Values estimated by a neural network for materials that may not exist

## Cs11Ca2Y3BiSb7 in C2/m
ML-r2SCAN+rVV10 results
estimated least direct gap with spin-orbit coupling: 1.06 eV

## ZnPt(ScO3)2 in R-3, no. 148
ML-r2SCAN results
estimated least direct gap with spin-orbit coupling: 2.52 eV

## RbPtScTe3 in P-1, no. 2
ML-HSE06 results
estimated least direct gap with spin-orbit coupling: 1.04 eV

## Ca5Lu2O8 in Immm, no. 71
ML-HSE06 results
estimated least direct gap with spin-orbit coupling: 5.08 eV

## Cs4AtBr3 in Cmmm
ML-HSE06 results
estimated least direct gap with spin-orbit coupling: 4.01 eV

## Fr2ThSe3 in Pc
ML-HSE06 results
estimated least direct gap with spin-orbit coupling: 2.91 eV

## LiTaSiO5 in P2_1/c, no. 14
ML-r2SCAN results
estimated least direct gap with spin-orbit coupling: 4.47 eV

## K4Cr3UO14 in P-1, no. 2
ML-HSE06 results
estimated least direct gap with spin-orbit coupling: 3.74 eV